formula; space group; theory; imaginary part of the interband dielectric function at 1.25 eV
CLi₅; P4/mmm; ML-DFT-r2SCAN; 8.5
HfP₃Y₂; I4/mmm; ML-DFT-r2SCAN; 4.45
Al₄Pd₃PtZn₄₄; C2/m; ML-DFT-r2SCAN; 58.2
Pu3TaZn2Pd15Rh3; Cmme; ML-DFT-r2SCAN; 37.8
Ag₃Ca₂Ge₄Zn; P-4m2; ML-DFT-r2SCAN; 17.7
Pd₇SnTe₂; I4/mmm; ML-DFT-r2SCAN; 29.4
CLa₂Mn₂Pr; I4/mmm; ML-DFT-r2SCAN; 26.1
AuHfMoZr; P4mm; ML-DFT-r2SCAN; 22.9
Co2Al5Cu; Pbam; ML-DFT-r2SCAN; 26.6
GaNiO; P6₃/mmc; ML-DFT-r2SCAN; 9.1
PdSbSn; P3m1; ML-DFT-r2SCAN; 35.2
Ag₂Au₅Si₄; P2/m; ML-DFT-r2SCAN; 36.5